Calculated results with some random noise added

When the Al-on-In substitution and the C_O substitutional defect on neighbouring sites in bixbyite In2O3 is calculated with approximate HSE06 (remark: Al_In–C_O(+6) may not be converged), the +6/+4 level, VBM-referenced is 2.38 eV.

When a beryllium-for-silicon substitution neighboring a vanadium-for-silicon substitution in 4H-SiC (space group P6₃mc) is calculated with approximate hybrid DFT (HSE06), the (−/0) defect level above the top of the valence band is 0.3 eV.

When W on Hf's site in Hf0.5Zr0.5O2 in hafnia's polar orthorhombic form, with Hf and Zr in alternate (001) planes is calculated with approximate HSE06, the ε(0/-1) − E_V is 4.6 eV.

When a missing N atom in β-Si3N4 (space group P63/m) is calculated with approximate HSE06, the location of ε(-1/-2) above the valence band edge is 4.81 eV.